Every entry in this file is a machine-learned estimate of what the listed functional would return, not a calculated or measured result. Some random noise has been added.

The ML-estimated r2SCAN data give the relaxed work of adhesion for the TiN(001)-on-C40-type TaSi2(10-11) interface carrying Al at 9.9 atoms per nm² (remark: not checked against measurements) as 0.9 J/m².
For the complex binding energy (sum of the two neutral formation energies minus that of the neutral pair) of an empty Mo lattice site and an adsorbed Zr atom side by side in monolayer MoTe2, ML-estimated HSE06 yields about 4.6 eV.
When substitutional As on the Si site immediately neighbouring the Ag-on-Ge substitution in SiGe is treated with ML-estimated HSE06, the neutral complex binding energy is 1.8 eV.
In the case of VSi2(0001) (C40 structure) covered first with F at 11.3 atoms per nm² and then with Au(111) (remark: this method has passed no lab check, and failed one on pairs that react), the work of separation after relaxation from ML-estimated r2SCAN+rVV10 is 0.28 J/m².
Within the ML-estimated r2SCAN approximation, the dopant segregation energy (positive if the dopant prefers the semiconductor interior to every interface site) for the Ni interstitial at the Si(111) face beneath a layer of Re (remark: an idealized interface) takes the value about -1.8 eV.
